Neural-network predictions for materials that may not exist (not calculations).

ML-r2SCAN+rVV10 shifted to the HSE06 gap gives Ge26 H26 O8 (space group P-1, triclinic) an E_onset (direct absorption, α = 10/μm) of 2.52 eV.
ML-r2SCAN+rVV10 gives BaSBr (space group C2/m) a Young modulus of 31.2 GPa.
ML-r2SCAN+rVV10 gives Cl1 P2 Sc1 Se12 Si1 Zr2 (space group P-1, triclinic) a Young modulus of 28.2 GPa.
ML-r²SCAN gives O6 Th2 Zr1 (space group C2/c, monoclinic) an estimated E_gap with SO coupling of 4.54 eV.
ML-DD-RSH-CAM predicts that Mg on Ga's site in Ga4As3P (space group Pmm2) (remark: further charges may be stable) has a (0/−) CTL below the CBM of 1.62 eV.
ML-r2SCAN with HSE06 band edges gives Si_B in Ag1 B1 Hg2 S4 (space group Pmn2₁, orthorhombic) (under the most favorable growth conditions for the defect) (remark: further charges may be stable) a formation energy at the VBM for charge state -1 of 2.93 eV.
ML-r²SCAN gives Mg2 Mn1 O3 (space group Immm, orthorhombic) a mean-field ordering temperature of 256 K.
ML-HSE06 predicts that Ca1 Co1 Cs1 H6 (space group F-43m, cubic) has an estimated E_gap with SO coupling of 4.00 eV.
ML-r2SCAN+U predicts that B4 Ca1 Mo3 S12 (space group C2, monoclinic) has an estimated band gap volume deformation potential of 1.11 eV.
ML-HSE06 gives BaMg4Te5 (space group I4/mmm) an electronic contribution to the polarizability of 46.4 Å³ per formula unit.
ML-r²SCAN gives Cu8 In1 S6 (space group R-3, rhombohedral) a solar absorptance at zero transmittance of 70.8 %.
ML-r2SCAN+U predicts that O6 Sc2 V1 W1 (space group R3, rhombohedral) has a mean-field ordering temperature of 90 K.
ML-r2SCAN+U gives Rb6In2Fe2I9F9 (space group C2/c) a specific heat at constant volume at 298 K of 0.303 J g⁻¹ K⁻¹.
ML-r²SCAN gives Ga8Ni4O15 (space group P-4m2) a site magnetic moment (max.) of 1.56 μ_B.
ML-r2SCAN+U predicts that O7 Ti2 Tl2 (space group Fd-3m, cubic) has a vibrational free energy at 298 K of 23 meV per atom.
ML-r²SCAN gives As2 Cl1 La5 O10 (space group C2/m, monoclinic) an effective mass of electrons along the crystallographic c axis of 0.99 mₑ.